Estimates, from a fitted model

Product: Fe2Te3O9
ML-estimated static dielectric constant: 13.5
Product: Ba$_2$Sm$_{0.1}$In$_{0.9}$TaLa$_{0.036}$O$_{6.054}$ (Fm-3m)
ML-estimated static dielectric constant: 26.3
Product: AsO$_9$Re$_3$
ML-estimated static dielectric constant: 20.0